Estimates, from a fitted model

Columns: ML-estimated bulk modulus [GPa]; ML-estimated volume per atom [Å³]; ML-estimated thermal conductivity [W/(m K)]; ML-estimated shear modulus G [gigapascals]
Au$_{0.33}$Pd$_{0.67}$Te$_{2}$ 60 25 12 24.1
Fe$_{3}$P$_{0.1}$S$_{0.9}$ 137 12.5 2.5 47.3
CsGaSi2O6 49.8 15.7 2.7 32.2
SbMnClO2 47.3 17.6 1.6 22.2
molybdenum monocarbide 351 10.3 130 238
Ho2Nd2O7Sr 135 15.0 1.6 68
AlV$_{5}$Ni$_{4}$ 187 12.7 14 65
SrSm2Ga2O7 159 12.5 2.8 83
bromine monofluoride 9.6 22 1.3 6.0
Mg(SmH4)2 64 10.1 3.4 47.8
Cd$_{2}$Ge 59 23 12 25.9
P$_{2}$CS [P6$_{3}$/mmc] 13.1 21 10 9.3
HoSmO$_{3}$ 153 14.3 2.1 75
Co$_{3}$Cr$_{3}$N 247 10.6 3.8 115
Cs$_{3}$FeF$_{6}$ 29.9 21 1.1 12.1
VSiO$_{4}$ 135 10.4 6.0 85
ZrTiCo$_{3}$O$_{7}$ 163 10.9 2.7 66
Ba$_{2}$BiO$_{5}$ 75 17.1 1.4 32.3
TeGe$_{2}$ 36.0 26 3.9 20.2
TmIn$_{2}$ 66 25 20 30.7
Nd$_{2}$W$_{2}$Se$_{9}$ 48.1 25 1.2 20.5
Gd$_{3}$Y$_{6}$PO$_{16}$ 147 14.1 2.3 63
Al$_{0.99}$Ga$_{0.01}$N 211 10.4 90 132
CeAl$_{12}$Ru$_{4}$ [Im-3] 131 15.8 4.7 77